Ga6Sm2Ca2B14O35 [R32, No. 155] / ML-HSE / electronic permittivity 2.93
KB3H [P1, No. 1] / ML-r²SCAN / electronic permittivity by r2SCAN 4.88
La2Si3O9 [P63/m, No. 176] / ML-r²SCAN / electronic permittivity 2.98
NiSr3As2O9 [P63/mmc, No. 194] / ML-r2SCAN+U and HSE06 / electronic permittivity 3.40
calcium zinc telluride CaZn7Te8 [F-43m, No. 216] / ML-r²SCAN / electronic permittivity 7.32
Rb2HfGeO5 [Cmcm] / ML-r²SCAN / electronic permittivity by r2SCAN 3.25
BiScS3 [R3c] / ML-r²SCAN / electronic permittivity 9.4
CuZnO2 [P3m1] / ML-r²SCAN / electronic permittivity by r2SCAN 6.00
ZnIr2AsTe4 [P1, No. 1] / ML-HSE06+D3 / electronic permittivity 15.0
NiAl5O9 [Ibam] / ML-r²SCAN / electronic permittivity by r2SCAN 4.25
RuOF3 [P212121, No. 19] / ML-HSE / electronic permittivity 5.75
thallium scandium chloride Tl3Sc2Cl9 [R-3c, No. 167] / ML-r2SCAN and r2SCAN+rVV10 / electronic permittivity 3.77
WTe3O12 [Amm2, No. 38] / ML-HSE / electronic permittivity 4.14
cadmium zinc sulfide CdZn2S3 [Imm2, No. 44] / ML-r²SCAN / electronic permittivity by r2SCAN 5.47
bismuth gallium aluminum oxide Bi2GaAlO6 [P21/c, No. 14] / ML-r2SCAN+U and HSE06 / electronic permittivity 5.75
AgFeSe2O8 [C2/m, No. 12] / ML-r2SCAN+U and HSE06 / electronic permittivity 3.47
Al5P3Se3 [Pmm2, No. 25] / ML-r²SCAN / electronic permittivity by r2SCAN 6.35
LiGaSe2O6 [I-42d, No. 122] / ML-r²SCAN / electronic permittivity by r2SCAN 3.20
KSbTe2 [Fd-3m, No. 227] / ML-r²SCAN / electronic permittivity 12.4
MnPO3F·2H2O [P-1, No. 2] / ML-r2SCAN+U and HSE06 / electronic permittivity 2.35
Na2FeSeO4F3 [P21/m, No. 11] / ML-HSE / electronic permittivity 2.52
WGeP2O8 [Imm2, No. 44] / ML-r²SCAN / electronic permittivity 3.39
gadolinium holmium hafnium oxide Gd6Ho4Hf5O25 [C2221, No. 20] / ML-HSE06, on the structure from r2SCAN / electronic permittivity 3.91
radium calcium molybdenum oxide Ra2CaMoO6 [Fm-3m, No. 225] / ML-r²SCAN / electronic permittivity 4.49
potassium tungsten oxide K4WO5 [I4, No. 79] / ML-r2SCAN+U / electronic permittivity 2.87
calcium gadolinium hydride Ca2GdH7 [P3, No. 143] / ML-r2SCAN and HSE06 / electronic permittivity 4.56
Rb4HfO4 [C2/m] / ML-r2SCAN and HSE06 / electronic permittivity 2.66
PaNa3Ge2S6 [C2/m, No. 12] / ML-r²SCAN / electronic permittivity 6.74
Mg3TeSe2 [P-3m1, No. 164] / ML-HSE / electronic permittivity 6.53
KB3O5 [P212121, No. 19] / ML-HSE / electronic permittivity 2.29
Zr3K2OF12 [R-3m, No. 166] / ML-HSE / electronic permittivity 2.40
titanium beryllium aluminum carbide Ti4Be9Al6C12 [Cm, No. 8] / ML-HSE / electronic permittivity 9.2